Machine-learning estimates, not calculations

SiC [P63mc], migration of interstitial I, 4H, charge +3 | ML-r2SCAN | long-range migration barrier 2.85 eV
LiTaO3 [R3c], interstitial Ca, q = +2, rhombohedral | ML-predicted r2SCAN | migration barrier 1.75 eV
diamond, mobile interstitial Hf carrying total charge +2 | surrogate r2SCAN | activation energy for migration 3.04 eV
AlN [P63mc], Ge migration by the interstitial mechanism, wurtzite, charge -2 | surrogate HSE06 | migration barrier 1.59 eV
zinc-blende GaP, Zr_Ga + V_Ga complex with charge -2 | estimated r2SCAN | migration barrier 2.14 eV
In2O3 [Ia-3], Sb on the In site paired with a In vacancy with charge -1, bixbyite | surrogate r2SCAN | kinetic barrier to long-range diffusion 2.49 eV
Al2O3 [R-3c], Ta_Al bound to a nearest-neighbour Al vacancy with charge -1, corundum | ML-estimated HSE06 | migration barrier 2.73 eV
HfO2 [P21/c], Fe_Hf–V_Hf complex in charge state -5, monoclinic | estimated r2SCAN | migration energy 2.45 eV
zinc-blende ZnSe, W interstitial in charge state +4 | ML-predicted r2SCAN | migration enthalpy 1.42 eV